# Learned estimates of DFT results for known or invented materials

[ML-r2SCAN] Eu(OH)2Cl (space group Immm): mean electron effective mass = 16.6 electron masses
[ML-r2SCAN+U] CaPr2Fe2O7 (space group I4mm): mean electron effective mass = 15.3 electron masses
[ML-HSE06 with spin-orbit coupling where it matters, over all directions] Ca36N11HTe18 (space group C2), carriers: electrons: mean electron effective mass = 1.18 electron masses
[ML-r2SCAN] Na2AsO2N (space group Cmc21): mean electron effective mass = 0.46 electron masses
[ML-r2SCAN] NdEuCuS3 (space group Pnma): mean electron effective mass = 0.81 electron masses
[ML-r2SCAN] Nd4Ge3S12 (space group R3c): mean electron effective mass = 2.76 electron masses
[ML-r2SCAN] Na3BaTcN3 (space group R-3): mean electron effective mass = 2.18 electron masses
[ML-r2SCAN] GeTe2 (space group I-42d): mean electron effective mass = 0.42 electron masses